Surrogate-model predictions for known or invented materials:

| compound | space group | case | method | IP [eV] |
|---|---|---|---|---|
| hafnium trisulphide(010) slab | Cm | from the bulk band edges | ML-r2SCAN+rVV10 | 6.06 |
| RbKGa₃(110) slab | I4/mmm | from the bulk band edges | ML-r2SCAN+rVV10 | 2.53 |
| Sr₃In₄O₉(010) slab | Pmn2₁ | from the bulk band edges | ML-hybrid DFT (HSE06) | 6.47 |
| boron trisulfide(11-26) slab | P-31c | from the bulk band edges | ML-hybrid DFT (HSE06) | 6.78 |
| strontium metaniobate(10-11) slab | P-31m | from the bulk band edges | ML-hybrid DFT (HSE06) | 8.42 |
| P3N5 | Pnnm | (100) surface, from the bulk band edges | ML-DFT (r2SCAN) | 7.03 |
| Bi₂FeGaO₆(10-2) slab | P1 | from the bulk band edges | ML-hybrid DFT (HSE06) | 6.44 |
| ZnCuF₄(001) slab | I4/mcm | from the bulk band edges | ML-DFT (r2SCAN) | 8.11 |